Predictions of a model fitted to DFT for materials that may not exist:

ML-r2SCAN gives CDy2N2O2 (space group P-3m1) an electronic permittivity by r2SCAN of 3.83.
ML-HSE06 predicts that AgBr4OV (space group P21/c) has an electronic permittivity of 5.08.